Surrogate-model predictions

Compound; Space group; Case; Functional; Remark; Result
zircon-type HfSiO4; -; Cu substituting for Hf and P on the Si sublattice side by side; estimated HSE06; shallow levels aren't counted; energy of the 0/-1 transition above the valence band top 1.76 eV
Ge; -; Ta substituting Ge and migrating via a Ge vacancy in charge state -2, diamond-cubic; ML-estimated r2SCAN; -; hopping barrier for long-range diffusion 1.54 eV
MgO; Fm-3m; +1 state of As_i, rock-salt; ML-estimated r2SCAN; -; energy barrier for diffusion (excluding formation) 0.95 eV
tetragonal SrTiO3; I4/mcm; Na on Sr's site next to Y on Ti's site; estimated HSE06; shallow levels aren't counted; -1/-2 thermodynamic level (from VBM) 0.55 eV
AlN; -; complex of O on the N site and a vanadium interstitial defect; ML-predicted HSE06; shallow levels aren't counted; (4+/3+) level relative to the valence band maximum 0.92 eV
zinc-blende GaAs; -; substitutional F on the As sublattice paired with La in place of one Ga atom; surrogate HSE06; -; neutral-state association energy 1.33 eV
Hf0.5Zr0.5O2 in hafnia's polar orthorhombic form, with Hf and Zr in alternate (001) planes; -; Ga at a site normally held by Hf in the first coordination shell of the K_i defect; ML-estimated HSE06; -; binding energy (positive if they attract) (Fermi level at the host's own trapped hole's level) 0.32 eV
cubic Y2O3; Ia-3; O on the Y site paired with substitutional Te on the O sublattice; surrogate HSE06; -; binding energy for E_F pinned at mid-gap 2.69 eV
bixbyite In2O3; -; selenium at an oxygen site beside nitrogen at an oxygen site; ML-estimated HSE06; -; binding energy (attraction positive) for N_O(+3) + Se_O(0) → N_O–Se_O(+3) 0.73 eV
zinc-blende SiGe; F-43m; interstitial H atom immediately neighbouring S at a site normally held by Ge, an ordered alloy; ML-estimated HSE06; -; energy gain upon S_Ge(0) + H_i(-1) → S_Ge–H_i(-1) 0.79 eV
α-Al2O3; -; 1NN complex of substitutional N on the O site with the Li_Al substitutional defect; ML-estimated HSE06; -; complex binding energy, Li_Al(+1) + N_O(+3) → Li_Al–N_O(+4) 3.84 eV
bulk 2H-WS2; -; missing W atom beside Li in place of one W atom; ML-predicted HSE06; shallow levels aren't counted; transition level above valence band (-2/-3) 1.25 eV
GeO2; P3121; H in interstitial configuration carrying total charge -1, α-quartz; ML-predicted r2SCAN; -; rate-limiting migration barrier 0.56 eV
zinc-blende InP; -; Mg occupying one In site paired with a single Ga atom replacing P at nearest-neighbour distance; ML-estimated HSE06; -; pair binding energy (Ga_P(+4) + Mg_In(-1) → Ga_P–Mg_In(+3)) 1.7 eV
BN; F-43m; Mg on B's site next to interstitial vanadium (V, which isn't a vacancy); ML-HSE06; shallow levels aren't counted; trap level Et − Ev (+2/+1) 2.03 eV
α-quartz SiO2; -; Li on Si's site next to S on O's site; ML-HSE06; shallow levels aren't counted; transition level for +1/0 relative to the VBM 2.75 eV
β-Si3N4; -; B at a Si site next to Sn replacing a Si atom; estimated HSE06; -; binding energy (positive if they attract) (B_Si(-1) + Sn_Si(-2) → B_Si–Sn_Si(-3)) -0.59 eV
A-La2O3; -; Zr replacing a La atom beside Sn replacing a La atom; ML-HSE06; shallow levels aren't counted; transition level for 0/-2 relative to the VBM 4.71 eV
litharge-type SnO; -; single C interstitial immediately neighbouring the Sn vacancy; ML-predicted HSE06; shallow levels aren't counted; +1/0 level relative to the VBM 0.03 eV
Sc2O3; Ia-3; interstitially diffusing Ge with charge +2, bixbyite; ML-r2SCAN; -; long-range migration barrier 1.54 eV
2H-WSe2; P63/mmc; F_Se-F_i pair; surrogate HSE06; -; neutral-state association energy 1.97 eV
diamond cubic Si; Fd-3m; Se at a Si site beside Ag in place of one Si atom; ML-predicted HSE06; -; energy lowering upon pairing, Ag_Si(-1) + Se_Si(0) → Ag_Si–Se_Si(-1) 2.07 eV
cubic diamond (C); -; extra, interstitial cobalt atom next to interstitial hydrogen; surrogate HSE06; shallow levels aren't counted; transition level above valence band (+2/+1) 0.02 eV
SiC; P63mc; vacancy-mediated Ta diffusion, 4H, on C's site, paired with a vacancy of C, charge -1; ML-r2SCAN; -; rate-limiting migration barrier 4.62 eV